Predictions of a model fitted to DFT (not first-principles results):

Within ML-r²SCAN, sodium in aluminum at 500 K is found to have a ΔG_seg at grain boundaries of -0.8 eV.